Surrogate-model predictions for real and hypothetical materials (not calculations).

- Ni2IrCu in #65: ML-DFT-r2SCAN reflectance (633 nm) 70 %
- Zr3Sc3Zn6NiW2 in #12: ML-DFT-r2SCAN reflectance (633 nm) 55 %
- FeGa2 in #12: ML-DFT-r2SCAN states at Fermi level with spin-orbit coupling 0.32 per eV per atom
- ZnCo4Ag6 in #121: ML-DFT-r2SCAN volume 15 Å³ per atom
- Ca2Pd4GaAs3 in #115: ML-DFT-r2SCAN lowest plasmon 14 eV
- Sm2ZrWO8 in #82: ML-DFT-r2SCAN hole mass (in the ab plane) 2.7 m_e
- YHf4Nb2Ru3Rh4 in #187: ML-DFT-r2SCAN interband ε2 (3 eV) 20
- La2RhAl3 in #194: ML-DFT-r2SCAN mean sound speed 2.9 km/s